Machine-learning estimates, not calculations

compound	space group	case	functional	result
zinc-blende GaAs	F-43m	extra F atom between lattice sites in the first coordination shell of the In-on-Ga substitution	ML-estimated HSE06	fixed-charge binding energy (q = +1) -0.07 eV
diamond cubic Si	Fd-3m	Pd_Si-Cl_i complex	ML-estimated HSE06	binding energy (positive if they attract) (Pd_Si(-1) + Cl_i(0) → Pd_Si–Cl_i(-1)) 1.34 eV
rutile SnO2	-	C on O's site next to W on Sn's site	ML-estimated HSE06	energy lowering upon pairing, C_O(-1) + W_Sn(+2) → C_O–W_Sn(+1) 1.96 eV
wurtzite GaN	-	K on Ga's site next to La on Ga's site	ML-predicted HSE06	binding energy, neutral complex from neutral partners 0.5 eV
bixbyite In2O3	-	vacant O site next to C substituting for In	ML-predicted HSE06	Fermi-level-dependent binding energy at the host's own trapped hole's level 0.54 eV
wurtzite ZnO	P63mc	nearest-neighbor pair of the zinc vacancy and a Hf_Zn substitution	ML-estimated HSE06	Fermi-level-dependent binding energy at the conduction band's bottom 2.23 eV
monoclinic HfO2	P21/c	P at a site normally held by O adjacent to Nb on the Hf sublattice	ML-HSE06	complex binding energy with E_F at the conduction band's bottom 0.24 eV
HfZrO4	Pc	1NN complex of substitutional Ga on the O site with a single Fe atom replacing Zr, an ordered alloy	ML-estimated HSE06	binding energy with the Fermi level at the conduction band's bottom -0.4 eV
bixbyite Y2O3	-	In_Y-F_i pair	surrogate HSE06	binding energy for In_Y(0) + F_i(-1) → In_Y–F_i(-1) 0.11 eV
sapphire (Al2O3)	-	substitutional Be on the Al site adjacent to one Zr atom in place of a host Al atom	ML-HSE06	binding energy (positive if they attract) (between neutral defects) 5.77 eV
beta-Ga2O3	C2/m	first-neighbour pair formed by one Re atom in place of a host Ga atom and the Li interstitial	ML-HSE06	charge-conserving binding energy for Re_Ga(+1) + Li_i(+1) → Re_Ga–Li_i(+2) -0.38 eV
CuAu-I ordered InGaAs2	P-4m2	Mn-on-In substitution in the first coordination shell of substitutional Ag on the Ga site, an ordered alloy	ML-estimated HSE06	complex binding energy with E_F at the valence band's top 0.22 eV
beta-silicon nitride	-	complex of a nitrogen vacancy and an interstitial vanadium atom	ML-estimated HSE06	binding energy (positive means attraction) for p-type limit, EF = Ev -1.59 eV
α-quartz SiO2	-	nearest-neighbour configuration of the Al-on-Si substitution and the N-on-O substitution	ML-predicted HSE06	fixed-charge binding energy (q = +2) 2.66 eV
2H-WSe2	-	complex of one Zn atom in place of a host W atom and Cl on the Se sublattice at nearest-neighbour separation	estimated HSE06	fixed-charge binding energy for Cl_Se(+1) + Zn_W(-3) → Cl_Se–Zn_W(-2) 1.97 eV
wurtzite AlN	P63mc	O_N substitutional defect next to O substituting for N	ML-HSE06	fixed-charge binding energy for O_N(-1) + O_N(+1) → O_N–O_N(0) 1.17 eV